Learned estimates of DFT results for real and hypothetical materials:

With ML-r2SCAN meta-GGA, we obtain for CsFe₄Te₄ (No. 65) (absolute temperature 300 K) a lattice thermal conductivity without isotope scattering of 1.2 W/mK.
With ML-r2SCAN+U, we obtain for NaBiTi₂O₆ (No. 107) (absolute temperature 300 K) a lattice thermal conductivity without isotope scattering of 2.6 W/mK.
With ML-r2SCAN meta-GGA, we obtain for Sr₆MgPt(CoO₃)₆ (No. 148) an isotopically pure average lattice thermal conductivity at 300 K (r2SCAN, BTE) of 2.3 W/mK.
Calculations on MgGeAsP (I212121) with ML-r2SCAN+rVV10 yield an isotopically pure average lattice thermal conductivity at 300 K (r2SCAN, BTE) of 15 W/mK.
Calculations on PrMg₃P₃ (No. 194) (absolute temperature 300 K) with ML-r2SCAN meta-GGA yield a lattice thermal conductivity without isotope scattering of 5 W/mK.
With ML-r2SCAN+rVV10, we obtain for CaLu₂Te₄ (No. 62) (absolute temperature 300 K) a lattice thermal conductivity without isotope scattering of 1.7 W/mK.
With ML-r2SCAN+rVV10, we obtain for ordered Ba₀.₅Sr₀.₅Ag₂Te₀.₅Se₀.₅S (No. 14) (absolute temperature 300 K) a lattice thermal conductivity without isotope scattering of 0.5 W/mK.
With ML-r2SCAN meta-GGA, we obtain for Mg₃TeSe₂ (No. 36) (absolute temperature 300 K) a lattice thermal conductivity without isotope scattering of 10 W/mK.
With ML-r2SCAN meta-GGA, we obtain for Cs3AlGa7N7O10 (I4/mmm) (at 300 K) a lattice thermal conductivity without isotope scattering of 3.0 W/mK.
With ML-r2SCAN meta-GGA, we obtain for ordered Cd₀.₈Zn₀.₂O (No. 82) (temperature: 300) an isotopically pure average lattice thermal conductivity at 300 K (r2SCAN, BTE) of 8 W/mK.
Calculations on ScGa₃P₄ (No. 186) (temperature: 300) with ML-r2SCAN meta-GGA yield an isotopically pure average lattice thermal conductivity at 300 K (r2SCAN, BTE) of 24 W/mK.
Calculations on SnCuInSe3 (Cmcm) (at 300 K) with ML-r2SCAN+rVV10 yield a lattice thermal conductivity without isotope scattering of 0.9 W/mK.
Calculations on PtS (P42/mmc) (temperature: 300) with ML-r2SCAN meta-GGA yield an isotopically pure average lattice thermal conductivity at 300 K (r2SCAN, BTE) of 82 W/mK.
With ML-r2SCAN meta-GGA, we obtain for Cu2ZnSiTe3S (Cm) an isotopically pure average lattice thermal conductivity at 300 K (r2SCAN, BTE) of 6 W/mK.
With ML-r2SCAN meta-GGA, we obtain for NbZn₃CdIn₃S₁₀ (No. 5) (temperature: 300) an isotopically pure average lattice thermal conductivity at 300 K (r2SCAN, BTE) of 3 W/mK.
With ML-r2SCAN meta-GGA, we obtain for Sr3SnP3 (R-3) an isotopically pure average lattice thermal conductivity at 300 K (r2SCAN, BTE) of 2.3 W/mK.